# ML estimates for real and hypothetical materials (not simulated directly)

Al8La3Ba3 (C2/m, No. 12) by ML-r2SCAN → elastic constant C12 24 GPa
Zn2Pd9Hf (P4/mmm, No. 123) by ML-r2SCAN → resistivity–mean free path product (ρλ) 11.9 ×10⁻¹⁶ Ω m²
amorphous lanthanum tellurium oxide (La0.91Te0.09O1.545) by ML-r2SCAN+rVV10 (remark: a learned potential made the glass) → average bond distance 2.424 angstrom
HgLiI2 (P-1, No. 2) by ML-r2SCAN+rVV10 → electron DOS effective mass 1.20 m_0
RhMo3Sc2 (P6_3/mmc, No. 194) by ML-r2SCAN → absorption cross section per particle volume (C_abs/V) for a small sphere immersed in water, 700 to 1350 nm 3.35 μm²/μm³
In2SiF6 (Fm-3m, No. 225) by ML-r2SCAN + SOC → band gap E_g including spin-orbit coupling (r2SCAN) 4.18 eV
digallium triselenide (Ga2Se3) (Cc, No. 9), (010) facet by ML-r2SCAN → mean tensile surface stress (τ_11 + τ_22)/2 0.05 N/m
Zn3NiBa2Ge4 (P-4m2, No. 115) by ML-r2SCAN → elastic constant C44 37.3 GPa
La3NiN (Pnma) by ML-r2SCAN → imaginary part of the interband dielectric function at 2 eV 14.4
V4Ni2As3Ir7 (Pm, No. 6) by ML-r2SCAN → DOS at the Fermi level 0.574 per eV per atom
Ba3TiCo2 (Pmc21) by ML-r2SCAN → longitudinal wave velocity 2.29 km/s
Ba2HgTe2 (P4/nmm) by ML-r2SCAN+rVV10 shifted to the HSE06 gap → linear absorption coefficient (direct transitions, 589 nm) 10.4 per μm
Zn(AsF6)2 (P-1) by ML-r2SCAN+rVV10 shifted to the HSE06 gap → ν_d 89
Cu5GaZn2Sr4 (C2/c, No. 15) by ML-r2SCAN → maximum plasma frequency 3.64 eV
Ba4Zn2Sn2TeSe3S4 (C2) by ML-r2SCAN+rVV10 → maximum ω_LO(Γ) 323 1/cm
dipotassium ditelluride (K2Te2) (Pbam, No. 55) by ML-r2SCAN and r2SCAN+rVV10 → ε_ionic 3.05